ThZn3 (P63/mmc) was studied in ML-GGA-PBEsol, where its compression modulus equals 92 GPa.
SrNbGaSiIr (No. 107) was studied in ML-r²SCAN, where its compression modulus equals 96 GPa.
Within ML-r²SCAN, SnY4In5 (P4/mmm) is found to have a compression modulus of 61 GPa.
Within ML-r²SCAN, BaSO4 (P42/mcm) is found to have a compression modulus of 58 GPa.
CuMg2Al (Pmmn) was studied in ML-r²SCAN, where its compression modulus equals 67 GPa.
Gd2YBi3SeS8 (No. 14) was studied in ML-r²SCAN, where its compression modulus equals 55 GPa.
Within ML-r²SCAN, Sc2ZrPd4Ge4 (C2/m) is found to have a compression modulus of 139 GPa.
TiSi3Ni4O12 (No. 12) was studied in ML-r2SCAN+rVV10, where its compression modulus equals 166 GPa.
Within ML-GGA-PBEsol, NbRu2P12 (C2/c) is found to have a compression modulus of 155 GPa.
Within ML-r²SCAN, Na22Li11Zr3Sb15 (Cm) is found to have a compression modulus of 24.9 GPa.
Within ML-r2SCAN+rVV10, La5PtTe2 (lanthanum platinum telluride) (No. 55) is found to have a compression modulus of 55 GPa.
Within ML-r²SCAN, ZnCoNi6Pd2Ru (No. 187) is found to have a compression modulus of 202 GPa.